Machine-learning estimates, not calculations

{"formula": "bixbyite indium oxide", "sg": "Ia-3", "case": "V(O)–Fe(i) complex", "xc": "estimated HSE06", "binding energy (positive if they attract) (v_O(+1) + Fe_i(+1) → v_O–Fe_i(+2)) [eV]": 0.5}
{"formula": "bixbyite scandium oxide", "case": "C(i)–Mn(i) complex", "xc": "estimated HSE06", "binding energy (positive if they attract) (Fermi level at mid-gap) [eV]": 1.08}
{"formula": "diamond cubic Si", "sg": "Fd-3m", "case": "P on Si's site next to interstitial Mn", "xc": "estimated HSE06", "binding energy (positive if they attract) (P_Si(+1) + Mn_i(0) + e⁻ → P_Si–Mn_i(0)) [eV]": 0.38}
{"formula": "aluminum nitride (AlN)", "case": "Zn(Al)–Li(i) complex", "xc": "ML-HSE06", "binding energy (positive if they attract) (Fermi level at mid-gap) [eV]": 0.91}
{"formula": "magnesium oxide (MgO)", "case": "As(Mg)–Li(Mg) complex", "xc": "surrogate HSE06", "binding energy (positive if they attract) (As_Mg(+3) + Li_Mg(-1) → As_Mg–Li_Mg(+2)) [eV]": 1.45}
{"formula": "ceria (CeO2)", "sg": "Fm-3m", "case": "In(Ce)–Zn(Ce) complex", "xc": "estimated HSE06", "binding energy (positive if they attract) (between neutral defects) [eV]": 0.96}
{"formula": "diamond-cubic Ge", "sg": "Fd-3m", "case": "Sn on Ge's site next to interstitial F", "xc": "ML-estimated HSE06", "binding energy (positive if they attract) (Sn_Ge(0) + F_i(-1) → Sn_Ge–F_i(-1)) [eV]": -0.01}
{"formula": "gallium arsenide (GaAs)", "case": "As(Ga)–Sc(Ga) complex", "xc": "ML-predicted HSE06", "binding energy (positive if they attract) (As_Ga(0) + Sc_Ga(0) → As_Ga–Sc_Ga(0)) [eV]": 0.12}
{"formula": "3C-silicon carbide", "case": "Sn(C)–V(C) complex", "xc": "ML-HSE06", "binding energy (positive if they attract) (between neutral defects) [eV]": 2.36}
{"formula": "monoclinic zirconia", "sg": "P21/c", "case": "Mo(Zr)–Te(O) complex", "xc": "ML-predicted HSE06", "binding energy (positive if they attract) (between neutral defects) [eV]": 0.63}
{"formula": "C", "sg": "Fd-3m", "case": "N on C's site next to interstitial Co", "xc": "ML-predicted HSE06", "binding energy (positive if they attract) (N_C(-1) + Co_i(0) → N_C–Co_i(-1)) [eV]": 2.36}
{"formula": "IGZO (InGaZnO4)", "sg": "P2/m", "case": "Sr(Ga)–W(In) complex, long-range-ordered alloy", "xc": "ML-HSE06", "binding energy (positive if they attract) (Sr_Ga(-1) + W_In(+1) → Sr_Ga–W_In(0)) [eV]": 0.36}
{"formula": "beta-silicon nitride", "case": "Be(Si)–Na(Si) complex", "xc": "surrogate HSE06", "binding energy (positive if they attract) (Be_Si(-2) + Na_Si(-1) → Be_Si–Na_Si(-3)) [eV]": -0.15}
{"formula": "wurtzite GaN", "sg": "P63mc", "case": "K on Ga's site next to interstitial O", "xc": "ML-predicted HSE06", "binding energy (positive if they attract) (between neutral defects) [eV]": 1.35}
{"formula": "CuAu-I ordered In0.5Ga0.5As", "case": "Ba(In)–Li(i) complex, long-range-ordered alloy", "xc": "ML-HSE06", "binding energy (positive if they attract) (Ba_In(-1) + Li_i(+1) → Ba_In–Li_i(0)) [eV]": 0.46}
{"formula": "rutile SnO2", "sg": "P42/mnm", "case": "Zn on Sn's site next to interstitial vanadium (V, which isn't a vacancy)", "xc": "estimated HSE06", "binding energy (positive if they attract) (Zn_Sn(-2) + vanadium_i(+3) → Zn_Sn–vanadium_i(+1)) [eV]": 3.79}
{"formula": "zinc oxide (ZnO)", "case": "Br(O)–V(O) complex", "xc": "ML-predicted HSE06", "binding energy (positive if they attract) (Br_O(+1) + v_O(+2) → Br_O–v_O(+3)) [eV]": -0.63}
{"formula": "ordered Hf0.5Zr0.5O2", "sg": "Pc", "case": "Ti(Zr)–Cu(i) complex, long-range-ordered alloy", "xc": "surrogate HSE06", "binding energy (positive if they attract) (Ti_Zr(0) + Cu_i(+3) → Ti_Zr–Cu_i(+3)) [eV]": 0.53}
{"formula": "cuprous oxide (Cu2O)", "sg": "Pn-3m", "case": "Y(Cu)–Li(i) complex", "xc": "ML-estimated HSE06", "binding energy (positive if they attract) (Fermi level at mid-gap) [eV]": -0.46}
{"formula": "zinc-blende ZnS", "sg": "F-43m", "case": "Y(Zn)–Y(Zn) complex", "xc": "estimated HSE06", "binding energy (positive if they attract) (Y_Zn(+1) + Y_Zn(+1) → Y_Zn–Y_Zn(+2)) [eV]": -0.33}
{"formula": "anatase (titanium dioxide)", "case": "Li(Ti)–Y(Ti) complex", "xc": "ML-predicted HSE06", "binding energy (positive if they attract) (Li_Ti(+1) + Y_Ti(-1) → Li_Ti–Y_Ti(0)) [eV]": 0.76}
{"formula": "zircon-type hafnium silicate", "case": "Al(Hf)–Nb(Hf) complex", "xc": "ML-HSE06", "binding energy (positive if they attract) (Fermi level at the valence band's top) [eV]": -0.24}
{"formula": "α-Al2O3", "sg": "R-3c", "case": "C on Al's site next to interstitial Ni", "xc": "ML-estimated HSE06", "binding energy (positive if they attract) (C_Al(-3) + Ni_i(-1) → C_Al–Ni_i(-4)) [eV]": 3.74}
{"formula": "zinc-blende Si0.5Ge0.5", "case": "Zn(Si)–K(i) complex, long-range-ordered alloy", "xc": "estimated HSE06", "binding energy (positive if they attract) (between neutral defects) [eV]": 1.59}
{"formula": "2H-molybdenum disulfide", "sg": "P63/mmc", "case": "Li(Mo)–Nb(Mo) complex", "xc": "ML-estimated HSE06", "binding energy (positive if they attract) (Li_Mo(-2) + Nb_Mo(-1) → Li_Mo–Nb_Mo(-3)) [eV]": -0.69}
{"formula": "2H-tungsten diselenide", "case": "Nb(W)–Ti(W) complex", "xc": "ML-HSE06", "binding energy (positive if they attract) (Nb_W(-1) + Ti_W(0) + h⁺ → Nb_W–Ti_W(0)) [eV]": 0.06}
{"formula": "tetragonal SrTiO3", "sg": "I4/mcm", "case": "N on O's site next to interstitial H", "xc": "surrogate HSE06", "binding energy (positive if they attract) (between neutral defects) [eV]": 2.36}
{"formula": "alpha-quartz SiO2", "sg": "P3221", "case": "interstitial Cu next to interstitial Na", "xc": "ML-HSE06", "binding energy (positive if they attract) (Cu_i(+2) + Na_i(+1) → Cu_i–Na_i(+3)) [eV]": -1.44}
{"formula": "fluorite calcium fluoride", "case": "Ag(Ca)–P(Ca) complex", "xc": "ML-predicted HSE06", "binding energy (positive if they attract) (Fermi level at mid-gap) [eV]": 0.78}
{"formula": "A-lanthanum oxide", "case": "Hf(La)–Cu(i) complex", "xc": "ML-HSE06", "binding energy (positive if they attract) (Hf_La(+1) + Cu_i(+2) → Hf_La–Cu_i(+3)) [eV]": 0.24}